# Learned estimates of DFT results for possibly hypothetical materials

crystal; functional; remark; static dielectric constant
Nb₂O₅–SiO₂–La₂O₃ glass (61 mol% Nb₂O₅, 30.5 mol% SiO₂, 8.5 mol% La₂O₃); ML-r²SCAN; a learned potential made the glass; 18